Surrogate-model predictions

Calculations on cubic lead sulfide (110) on a hexagonal CaIn₂P₂(101̄0) substrate with estimated r2SCAN+rVV10 yield a W_sep of 0.51 J m⁻². Calculations on tetragonal mercuric iodide (001) on a cubic strontium titanate (100) substrate with estimated r2SCAN+rVV10 yield a W_sep of 0.4 J m⁻².